Calculated results with some random noise added

| Formula | Symmetry | Case | Method | Remark | Result |
|---|---|---|---|---|---|
| monoclinic HfO2 | - | nearest-neighbor pair of interstitial F and substitutional Al on the Hf sublattice | approximate HSE06 | Al_Hf–F_i can rearrange into a lower defect; F_i can rearrange into a lower defect | Fermi-level-dependent binding energy at the conduction band's bottom -0.07 eV |
| 4H-SiC | P63mc | magnesium substituting for silicon beside an As_Si substitution | approximate HSE06 | - | pair binding energy for a Fermi level at the valence band's top -0.27 eV |
| Hf0.5Zr0.5O2 in hafnia's polar orthorhombic form, with Hf and Zr in alternate (001) planes | - | complex of substitutional Si on the Hf sublattice and Si at a Hf site | approximate HSE06 | some electrons of Si_Hf–Si_Hf(-2) may be the host's own | energy lowering upon pairing, Si_Hf(-1) + Si_Hf(-1) → Si_Hf–Si_Hf(-2) 1.18 eV |
| wurtzite GaN | P63mc | one Ca atom in place of a host Ga atom immediately neighbouring Ca substituting for Ga | approximate HSE06 | - | defect-pair binding energy for Ca_Ga(-1) + Ca_Ga(0) → Ca_Ga–Ca_Ga(-1) 0.16 eV |
| diamond cubic Si | Fd-3m | Zn on Si's site next to interstitial F | approximate HSE06 | - | binding energy (positive if they attract) (Fermi level at mid-gap) 1.75 eV |
| theta-Al2O3 | - | F_O-N_O pair | approximate HSE06 | - | binding energy (positive if they attract) (between neutral defects) 4.58 eV |
| wurtzite AlN | - | complex of Hf replacing an Al atom and Y replacing an Al atom | approximate HSE06 | - | binding energy, neutral complex from neutral partners 0.54 eV |